Output of a DFT surrogate for real and hypothetical materials (not simulated directly).

crystal & method & remark & density (d) [g cm⁻³] \\
\hline
a-MgSiO$_{x}$N$_{y}$ (Mg:Si = 52:48, O:N = 95:5) & ML-r²SCAN+rVV10 & a learned potential made the glass & 2.81 \\
a-Sr$_{0.79}$Ta$_{0.21}$O$_{1.315}$ & ML-r²SCAN+rVV10 & a learned potential made the glass & 5.33 \\